| Compound | Space group | System | Method | Remark | Result |
|---|---|---|---|---|---|
| CaH2P4O12 | P21/c | at T = 300 K | ML-DFT-r2SCAN | - | lattice thermal conductivity κl in the absence of isotopic disorder 1.7 W m-1 K-1 |
| Al6Ga4Fe2Si5(10-10) surface | P63mc | - | ML-DFT-r2SCAN | - | r2SCAN Ead(H2O) -0.7 eV |
| Im-3m Nb(110) on I4/mmm K2MgH4(001) | - | - | ML-r2SCAN+rVV10 with HSE06 band edges | this method failed a lab check | n-type Schottky barrier 1.1 eV |
| Sr3CuMnO6 | C2/c | - | ML-r2SCAN+U and HSE06 | - | εs 13 |
| amorphous Hf56La34Zr6Ir4 oxide | - | - | ML-r2SCAN with HSE06's shift | a learned potential made the glass; this method failed a lab check | predicted optical band gap Eg from the Tauc plot 4.7 eV |
| Mn2Cr4NiSnO12 | R3m | - | ML-r2SCAN+U | - | predicted band gap 1.1 eV |
| KGdZrO4 | P-1 | - | ML-DFT-r2SCAN | - | formation enthalpy -3.3 eV atom⁻¹ |
| NdAsO4 | C2/c | - | ML-DFT-HSE06 | - | electronic dielectric constant 3.4 |
| Y2Ag4Cu5 | Immm | - | ML-DFT-r2SCAN | - | plasma frequency ωp 4.4 eV |
| amorphous S0.76Ga0.16In0.08 | - | - | ML-r2SCAN+rVV10 | a learned potential made the glass | Young's modulus 23 GPa |
| Sr2YAl3O8 | P4/mmm | - | ML-DFT-HSE06 | - | electronic dielectric constant 3.3 |
| ScAl/a-HfO2 | - | - | ML-DFT-r2SCAN | a learned potential made the glass | work of separation W_sep without relaxation 3.3 J m-2 |
| cadmium sulfide/In0.375Al0.625As0.1875Sb0.8125 heterostructure, coherently strained to (001)-oriented InAs | - | - | ML-HSE06+SOC | this method failed a lab check | valence band offset (CdS relative to In0.375Al0.625As0.1875Sb0.8125) -1.6 eV |
| monolayer MoSi2N4 on Ir(110) | - | - | ML-r2SCAN+rVV10 with HSE06 band edges | this method failed a lab check | n-type Schottky barrier 0.3 eV |
| K3Y(BO3)2 | Pnnm | - | ML-DFT-HSE06 | - | predicted band gap 5.0 eV |
| erbium antimonide/cadmium telluride (110) stack | - | - | ML-DFT-r2SCAN | - | interfacial energy γ -0.2 J m-2 |
| Sc5PtAu2 | Pbam | - | ML-DFT-r2SCAN | without LO-TO splitting | ω_max(Γ) 260 cm^-1 |
| L21 Ru2TiGe | - | - | ML-DFT-r2SCAN | - | electronic dielectric constant 28 |
| Pnma NiSi(111) on P42/nmc ZrO2(101) | - | - | ML-r2SCAN+rVV10 with HSE06 band edges | this method failed a lab check | n-type Schottky barrier 1.7 eV |
| In0.0625Al0.625Ga0.3125N/Al0.25Ga0.75N on GaP(0001) | - | - | ML-HSE06+SOC | this method failed a lab check | valence band offset (In0.0625Al0.625Ga0.3125N relative to Al0.25Ga0.75N) -0.2 eV |
| Ni2BeB3 | Cmcm | neutral B vacancy, B-rich | ML-DFT-r2SCAN | - | energy of formation 0.1 eV |
| NbWMnGa6 | I4mm | - | ML-DFT-r2SCAN | - | shear modulus 86 GPa |
| melt-quenched amorphous Si0.81Al0.14Y0.05O0.41N | - | - | ML-r2SCAN+rVV10 | a learned potential made the glass | Young's modulus 200 GPa |
| MgAl2O4 | Cmcm | Si on Al's site | ML-DFT-HSE06 | further charges may be stable | (1+/0) charge transition level above the VBM 6.6 eV |